formula & theory & remark & n-type SBH [eV] \\
\hline
Au(110) contact to 1L-ZrS$_{3}$ & ML-r2SCAN+rVV10 with HSE06 band edges & this method failed a lab check & 0.11 \\
Sb(01-12) contact to 1L-phosphorene & ML-r2SCAN+rVV10 with HSE06 band edges & this method failed a lab check & 0.50 \\
monolayer BiOCl on Pt3Sn(111) & ML-r2SCAN+rVV10 with HSE06 band edges & this method failed a lab check & 0.28 \\
NbN(100) contact to 1L-WS$_{2}$ & ML-r2SCAN+rVV10 with HSE06 band edges & this method failed a lab check & 0.24 \\
monolayer Sb2Te3 on Ta2Se & ML-r2SCAN+rVV10 with HSE06 band edges & this method failed a lab check & -0.25 \\
Pb(111) contact to 1L-ZrSe$_{3}$ & ML-r2SCAN+rVV10 with HSE06 band edges & this method failed a lab check & 0.41 \\
Tl(0001) contact to 1L-MoSSe (S side down) & ML-r2SCAN+rVV10 with HSE06 band edges & this method failed a lab check & 0.17 \\
Pd(100) contact to 1L-Bi$_{2}$Te$_{3}$ & ML-r2SCAN+rVV10 with HSE06 band edges & this method failed a lab check & -0.38 \\
monolayer PtS2 on Al(100) & ML-r2SCAN+rVV10 with HSE06 band edges & this method failed a lab check & 1.09 \\
In(101) contact to 1L-GaTe & ML-r2SCAN+rVV10 with HSE06 band edges & this method failed a lab check & 0.41 \\
monolayer MoS2 on Cd(0001) & ML-r2SCAN+rVV10 with HSE06 band edges & this method failed a lab check & 0.23 \\
VTe$_{2}$ contact to 1L-GaSe & ML-r2SCAN+rVV10 with HSE06 band edges & this method failed a lab check & 1.42 \\